Machine-learning estimates for real and hypothetical materials (not first-principles results).

Au(111) on top of SrO(110) (rock salt type) / ML-r2SCAN+rVV10 with HSE06 band edges / n-type SBH 2.49 eV
Rh(001) on top of ZrO2(101) (tetragonal zirconia structure) / ML-r2SCAN+rVV10 with HSE06 band edges / n-type SBH 2.27 eV
CoAl(110) on top of CaWO4(001) (scheelite type) / ML-r2SCAN+rVV10 with HSE06 band edges / n-type SBH 1.23 eV
Pd(111) on top of Bi2O3(−101) (bismite type) / ML-r2SCAN+rVV10 with HSE06 band edges / n-type SBH 1.94 eV
Pb(111) on top of CuAlO2(01−12) (delafossite type) / ML-r2SCAN+rVV10 with HSE06 band edges / n-type SBH 1.38 eV
Au(001) on top of Nb2O5(100) (B-type pentoxide type) / ML-r2SCAN+rVV10 with HSE06 band edges / n-type SBH 0.42 eV
Cu(001) on Ta3N5(110) (pseudobrookite structure) / ML-r2SCAN+rVV10 with HSE06 band edges / n-type SBH 0.36 eV
Cd(0001) on top of CaMoO4(112) (scheelite type) / ML-r2SCAN+rVV10 with HSE06 band edges / n-type SBH 0.54 eV
Rh(111) on top of MgSiN2(010) (β-NaFeO2 type) / ML-r2SCAN+rVV10 with HSE06 band edges / n-type SBH 3.20 eV
NiAl(110) on top of PbWO4(001) (scheelite type) / ML-r2SCAN+rVV10 with HSE06 band edges / n-type SBH 1.25 eV
Ni(111) on BaO-ended BaSnO3(001) (cubic perovskite structure) / ML-r2SCAN+rVV10 with HSE06 band edges / n-type SBH -0.19 eV
Ir(001) on top of AlF3(01−12) (rhombohedral trifluoride type) / ML-r2SCAN+rVV10 with HSE06 band edges / n-type SBH 2.75 eV